Machine-learning estimates, not calculations

4H-SiC (P63mc), complex of hydrogen at an interstitial site and scandium on the silicon site / ML-HSE06 hybrid DFT / binding energy of the complex ((Sc_{Si}–H_{i}) (q = 0) from Sc_{Si} (q = -1) + H_{i} (q = +1), positive = bound) 1.69 eV
wurtzite AlN (P63mc), O on N's site next to Sn on Al's site / surrogate HSE06 hybrid DFT / binding energy of the complex (p-type limit, EF = Ev, positive = bound) -0.88 eV
sapphire (Al2O3), complex of zinc on the aluminum site and boron on the aluminum site / ML-estimated HSE06 hybrid DFT / binding energy of the complex ((B_{Al}–Zn_{Al}) (q = +2) from B_{Al} (q = +1) + Zn_{Al} (q = +1), positive = bound) 0.29 eV
HfSiO4 (I41/amd), complex of sulfur on the oxygen site and fluorine on the oxygen site / estimated HSE06 hybrid DFT / binding energy of the complex ((F_{O}–S_{O}) (q = +1) from F_{O} (q = +1) + S_{O} (q = 0), positive = bound) 0.33 eV
c-In2O3, complex of a vacant indium site and carbon on the oxygen site / surrogate HSE06 hybrid DFT / binding energy of the complex ((C_{O}–Va_{In}) (q = +5) from C_{O} (q = +5) + Va_{In} (q = 0), positive = bound) 5.61 eV
ZB GaAs, complex of zirconium on the gallium site and selenium on the arsenic site / surrogate HSE06 hybrid DFT / binding energy of the complex ((Se_{As}–Zr_{Ga}) (q = +2) from Se_{As} (q = +1) + Zr_{Ga} (q = +1), positive = bound) -0.33 eV
h-BN, complex of manganese at an interstitial site and molybdenum on the boron site / estimated HSE06 hybrid DFT / binding energy of the complex ((Mo_{B}–Mn_{i}) (q = -2) from Mo_{B} (q = -1) + Mn_{i} (q = -1), positive = bound) 2.02 eV
m-ZrO2, complex of tellurium on the oxygen site and scandium on the zirconium site / surrogate HSE06 hybrid DFT / binding energy of the complex ((Sc_{Zr}–Te_{O}) (q = +5) from Sc_{Zr} (q = -1) + Te_{O} (q = +6), positive = bound) 1.99 eV
alpha-quartz SiO2 (P3221), Cd on Si's site next to interstitial Na / ML-predicted HSE06 hybrid DFT / binding energy of the complex ((Cd_{Si}–Na_{i}) (q = -1) from Cd_{Si} (q = -2) + Na_{i} (q = +1), positive = bound) 2.58 eV
alpha-GaN, complex of yttrium on the gallium site and tungsten on the gallium site / surrogate HSE06 hybrid DFT / binding energy of the complex (neutral pair from neutral constituents, positive = bound) 0.22 eV
C (Fd-3m), P on C's site next to interstitial Mn / ML-estimated HSE06 hybrid DFT / binding energy of the complex (neutral pair from neutral constituents, positive = bound) 2.43 eV
monoclinic HfO2 (P21/c), complex of vanadium at an interstitial site and indium on the hafnium site / ML-estimated HSE06 hybrid DFT / binding energy of the complex ((In_{Hf}–vanadium_{i}) (q = +2) from In_{Hf} (q = -1) + vanadium_{i} (q = +3), positive = bound) 1.12 eV
CuAu-I ordered InGaAs2 (P-4m2), complex of copper at an interstitial site and copper at an interstitial site, an ordered alloy / ML-predicted HSE06 hybrid DFT / binding energy of the complex (n-type limit, EF = Ec, positive = bound) -0.16 eV
rhombohedral LaAlO3 (R-3c), complex of chromium at an interstitial site and antisite oxygen on the lanthanum sublattice / ML-estimated HSE06 hybrid DFT / binding energy of the complex (p-type limit, EF = Ev, positive = bound) -0.54 eV
HfZrO4 (Pc), complex of a vacant hafnium site and tellurium on the oxygen site, an ordered alloy / surrogate HSE06 hybrid DFT / binding energy of the complex ((Te_{O}–Va_{Hf}) (q = 0) from Te_{O} (q = +2) + Va_{Hf} (q = -2), positive = bound) 5.98 eV
zincblende GaP, complex of selenium on the phosphorus site and indium on the gallium site / surrogate HSE06 hybrid DFT / binding energy of the complex ((In_{Ga}–Se_{P}) (q = +1) from In_{Ga} (q = 0) + Se_{P} (q = +1), positive = bound) 0.03 eV
hexagonal GeO2, complex of a vacant germanium site and potassium on the germanium site / surrogate HSE06 hybrid DFT / binding energy of the complex ((K_{Ge}–Va_{Ge}) (q = -4) from K_{Ge} (q = -3) + Va_{Ge} (q = -1), positive = bound) 1.51 eV
diamond-cubic Ge (Fd-3m), complex of antimony at a substitutional site and carbon at a substitutional site / surrogate HSE06 hybrid DFT / binding energy of the complex (p-type limit, EF = Ev, positive = bound) -0.05 eV
wurtzite ZnO (P63mc), Sb on Zn's site next to Sn on Zn's site / ML-predicted HSE06 hybrid DFT / binding energy of the complex ((Sb_{Zn}–Sn_{Zn}) (q = +3) from Sb_{Zn} (q = +1) + Sn_{Zn} (q = +2), positive = bound) -0.73 eV
β-Ga2O3, complex of copper at an interstitial site and copper on the gallium site / estimated HSE06 hybrid DFT / binding energy of the complex ((Cu_{Ga}–Cu_{i}) (q = -1) from Cu_{Ga} (q = -2) + Cu_{i} (q = +1), positive = bound) 1.58 eV
2H-WSe2 (P63/mmc), Sn on W's site next to interstitial Fe / estimated HSE06 hybrid DFT / binding energy of the complex ((Sn_{W}–Fe_{i}) (q = -1) from Sn_{W} (q = -2) + Fe_{i} (q = +1), positive = bound) 0.92 eV
zinc-blende SiGe (F-43m), interstitial Be next to interstitial Mn, an ordered alloy / estimated HSE06 hybrid DFT / binding energy of the complex ((Be_{i}–Mn_{i}) (q = +1) from Be_{i} (q = 0) + Mn_{i} (q = +1), positive = bound) 0.83 eV
diamond cubic Si (Fd-3m), complex of palladium at a substitutional site and gallium at a substitutional site / ML-HSE06 hybrid DFT / binding energy of the complex ((Ga_{Si}–Pd_{Si}) (q = +1) from Ga_{Si} (q = -1) + Pd_{Si} (q = +2), positive = bound) 1.2 eV
Si2N2O (Cmc21), Ta on Si's site next to a vacancy of N / ML-HSE06 hybrid DFT / binding energy of the complex ((Ta_{Si}–Va_{N}) (q = +1) from Ta_{Si} (q = +1) + Va_{N} (q = 0), positive = bound) 1.5 eV